# Output of a DFT surrogate (not calculations)

When Zn2GeO3 (C2/c) is calculated with ML-G0W0 with spin-orbit coupling, the predicted bandgap is 3.79 eV.
When amorphous Si56Ta23Zr21 oxide is calculated with ML-r2SCAN+rVV10 (remark: a learned potential made the glass), the elastic modulus is 72 GPa.
When BaSrVIn (P6/mmm) is calculated with ML-DFT (r2SCAN), the G is 12.2 GPa.
We ran ML-r2SCAN+rVV10 on amorphous Si82Nb18 oxide (remark: a learned potential made the glass) and found that its per-atom formation energy is -2.94 eV/atom.
When a dilute Au solute in Ir (Im-3m) is calculated with ML-DFT (r2SCAN), the solution energy relative to the elemental solute is 1.46 eV.
When Ni(110)/1L-WS2 is calculated with ML-r2SCAN+rVV10, the unrelaxed work of separation W_sep is 1.48 J/m².
When crystalline Re on amorphous SiO2 is calculated with ML-DFT (r2SCAN) (remark: a learned potential made the glass), the unrelaxed work of separation is 1.09 J/m².
We ran ML-r2SCAN+U on CaSb3O(PO4)3 (P2_1) and found that its hole effective mass is 2.52 m_0.